Machine-learning estimates, not calculations

| compound | symmetry | case | method | result |
|---|---|---|---|---|
| wurtzite AlN | P63mc | Cd on Al's site next to Ta on Al's site | ML-estimated HSE06 hybrid DFT | association energy (isolated defects minus complex) for Cd_Al′ + Ta_Al× -> (Cd_Al-Ta_Al)′ 0.21 eV |
| alpha-quartz GeO₂ | - | defect pair of interstitial K and a vacancy on the Ge sublattice (Kᵢ–V_Ge) | ML-estimated HSE06 hybrid DFT | association energy (isolated defects minus complex) for neutral pair from neutral constituents 4.7 eV |
| ferroelectric orthorhombic HfO₂ | - | defect pair of interstitial Ni and a substitutional C impurity at the Hf site (Niᵢ–C_Hf) | ML-HSE06 hybrid DFT | association energy (isolated defects minus complex) for C_Hf′′′′ + Niᵢ′ -> (C_Hf-Niᵢ)′′′′′ 2.47 eV |
| 4H-CSi | - | defect pair of interstitial O and a substitutional S impurity at the Si site (Oᵢ–S_Si) | estimated HSE06 hybrid DFT | association energy (isolated defects minus complex) for S_Si× + Oᵢ× -> (S_Si-Oᵢ)× 2.47 eV |